SnIn2ZnP4 in I-42m, Pd at the Zn position (Pd_Zn); an ML model of the study of a defect (r2SCAN, against HSE06's band edges) (remark: further charges may be stable); E_form (mid-gap Fermi level, growth conditions favoring the defect) 1.69 eV